Approximate values from a learned model for known or invented materials (not calculations).

ML-r²SCAN run on Zr₃Te₄As₂Os₃ in I4/mmm finished: volumetric mass density = 9.2 g/cm³
ML-r²SCAN run on Zr₂Ti₉Cr₄In₃ in P4/mmm finished: spin polarization at the Fermi level = -17 %
ML-r²SCAN run on Na₂PdO₂ in Immm finished: estimated direct band gap deformation potential ∂Eg,dir/∂ln V = -2.39 eV
ML-r²SCAN run on langasite-type La₃Ga₅HfO₁₄ finished: maximum harvesting FOM (e31,f)²/(ε_0ε_r) = 1.33 GPa
ML-r²SCAN run on La3Ag4Ni11 in Cmmm finished: magnitude of the spin polarisation P at the Fermi energy = 37.7 %
ML-r2SCAN+rVV10 run on Rh(001) on CoSi(001) (FeSi structure) (remark: this method failed a lab check) finished: work of adhesion (lesser of the work of separation and twice the metal surface energy) = 4.72 J m-2
ML-r²SCAN run on Zr₄ThHgCdTlB₈ in P3m1 finished: cohesive energy Ec = 5.87 eV atom⁻¹
ML-r²SCAN run on LaZr₃Fe₇H₂PbC₂ in R-3m finished: small-sphere absorption in water over the 700–1350 nm range = 4.80 μm²/μm³
ML-r²SCAN run on Sr₂LaNbO₆ in P2₁/c, T/K = 300 finished: phonon thermal diffusivity = 0.79 mm²/s
ML-r²SCAN run on In₃Pt₄Cu₂ in P-3m1 finished: reflectivity at the dip wavelength = 44.2 %
ML-r2SCAN+rVV10 run on Ba2SrSbTe4Rh in P21 finished: m*h,∥c = 1.48 m0
ML-r2SCAN+rVV10 run on YScSb in I4/mmm finished: vibrational free energy at 100 K = 21.4 meV/atom
ML-r²SCAN run on RbSbWO₆ in P312 finished: mh (∥ ab) = 4.0 m0
ML-r²SCAN run on CaLaMg₂ in Fm-3m finished: color coordinate L* = 79.8
ML-r2SCAN+U run on Ca2MnCrF12 in P4/mmm, (212) surface finished: estimated Eg(surface) = 0.52 eV
ML-r²SCAN run on Mn₂Au₂Si₃ in Cmcm finished: cohesive energy including spin-orbit coupling = 4.00 eV atom⁻¹
ML-r²SCAN run on TiNb2V2B6 in Cmmm finished: ρ0 × λ = 19.2 ×10⁻¹⁶ Ω m²
ML-HSE run on IrSb2 in P21/c, (100) surface, from the bulk band edges finished: CBM depth below vacuum = 4.11 eV
ML-r²SCAN run on Ti₃PdN₂ in P6₃/mmc finished: Debye temp. = 572 K
ML-r²SCAN run on Ni2RuGa6 in P-3m1 finished: interband ε2 at 2 eV = 13.5
ML-r2SCAN+rVV10 with HSE06 band edges run on PrHg (100) [Pm-3m]/TaVO₅ (100) [Pnma] (remark: this method failed a lab check; 4f levels left out) finished: ΦBp = 3.51 eV
ML-r²SCAN run on Co12V3Si in C2 finished: C12 = 168 GPa
ML-r²SCAN run on AuCu2Pt2 in P4/mmm, (210) surface finished: mean in-plane tensile surface stress = 2.74 N/m
ML-r²SCAN run on La₃Y₃MnIn₂S₁₃ in I222 finished: universal elastic anisotropy index = 0.162